CrInSb2O8 in P-1 / ML-r2SCAN+U (remark: without LO-TO splitting) / highest phonon wavenumber at q = 0 (without LO–TO splitting): 780 cm⁻¹
Sc2TaN3 in C2/m / ML-r2SCAN meta-GGA (remark: without LO-TO splitting) / highest phonon wavenumber at q = 0 (without LO–TO splitting): 613 cm⁻¹
VGe2Au15 in Fm-3m / ML-r2SCAN meta-GGA (remark: without LO-TO splitting) / highest phonon wavenumber at q = 0 (without LO–TO splitting): 189 cm⁻¹
SrPo2Ge2S8 in C2/m, #12 / ML-r2SCAN+U (remark: without LO-TO splitting) / highest phonon wavenumber at q = 0 (without LO–TO splitting): 413 cm⁻¹
ruthenium(II) bromide in P-1, #2 / ML-r2SCAN meta-GGA (remark: without LO-TO splitting) / highest phonon wavenumber at q = 0 (without LO–TO splitting): 254 cm⁻¹
Li20HfSe9S3 in Amm2, #38 / ML-r2SCAN meta-GGA (remark: without LO-TO splitting) / highest phonon wavenumber at q = 0 (without LO–TO splitting): 471 cm⁻¹
Mg24Al3V2Pd16 in Pm, #6 / ML-r2SCAN meta-GGA (remark: without LO-TO splitting) / highest phonon wavenumber at q = 0 (without LO–TO splitting): 345 cm⁻¹
Bi12HfO20 in R3, #146 / ML-r2SCAN meta-GGA (remark: without LO-TO splitting) / highest phonon wavenumber at q = 0 (without LO–TO splitting): 701 cm⁻¹
K7CaLu2B15O30 in R32, #155 / ML-r2SCAN meta-GGA (remark: without LO-TO splitting) / highest phonon wavenumber at q = 0 (without LO–TO splitting): 1528 cm⁻¹
Ta2O5 in P212121 / ML-r2SCAN meta-GGA (remark: without LO-TO splitting) / highest phonon wavenumber at q = 0 (without LO–TO splitting): 971 cm⁻¹
Tb2Hf3NbSiPd2 in P1, #1 / ML-r2SCAN meta-GGA (remark: without LO-TO splitting) / highest phonon wavenumber at q = 0 (without LO–TO splitting): 276 cm⁻¹
Al3Mo2O10 in P1 / ML-r2SCAN+U (remark: without LO-TO splitting) / highest phonon wavenumber at q = 0 (without LO–TO splitting): 912 cm⁻¹
MgNiCrO(PO4)2 in Pnma, #62 / ML-r2SCAN+U (remark: without LO-TO splitting) / highest phonon wavenumber at q = 0 (without LO–TO splitting): 1200 cm⁻¹
BaAcInZrO6 in P1, #1 / ML-r2SCAN meta-GGA (remark: without LO-TO splitting) / highest phonon wavenumber at q = 0 (without LO–TO splitting): 719 cm⁻¹
Y2Mo3O12 in C2/c / ML-r2SCAN meta-GGA (remark: without LO-TO splitting) / highest phonon wavenumber at q = 0 (without LO–TO splitting): 950 cm⁻¹
W2Cr2O7 in P-1 / ML-r2SCAN+U (remark: without LO-TO splitting) / highest phonon wavenumber at q = 0 (without LO–TO splitting): 786 cm⁻¹
Zn3MnO4 in Pmn21 / ML-r2SCAN+U (remark: without LO-TO splitting) / highest phonon wavenumber at q = 0 (without LO–TO splitting): 546 cm⁻¹
YCuFeAs2 in R3c / ML-r2SCAN meta-GGA (remark: without LO-TO splitting) / highest phonon wavenumber at q = 0 (without LO–TO splitting): 251 cm⁻¹
C2H6OsO6 in Pmmm, #47 / ML-r2SCAN+U+rVV10 (remark: without LO-TO splitting) / highest phonon wavenumber at q = 0 (without LO–TO splitting): 3407 cm⁻¹
BaCo(SnO4)F in P212121, #19 / ML-r2SCAN meta-GGA (remark: without LO-TO splitting) / highest phonon wavenumber at q = 0 (without LO–TO splitting): 742 cm⁻¹
SrTb6Nb4O20 in P-1 / ML-r2SCAN meta-GGA (remark: without LO-TO splitting) / highest phonon wavenumber at q = 0 (without LO–TO splitting): 836 cm⁻¹
ordered Hg0.5Zn0.5Te0.25Se0.75 in C2, #5 / ML-r2SCAN+rVV10 (remark: without LO-TO splitting) / highest phonon wavenumber at q = 0 (without LO–TO splitting): 208 cm⁻¹
K2Rb2NaTlI6 in Pna21, #33 / ML-r2SCAN+rVV10 (remark: without LO-TO splitting) / highest phonon wavenumber at q = 0 (without LO–TO splitting): 148 cm⁻¹
strontium hexahydroxozincate in P21/c, #14 / ML-r2SCAN meta-GGA (remark: without LO-TO splitting) / highest phonon wavenumber at q = 0 (without LO–TO splitting): 3775 cm⁻¹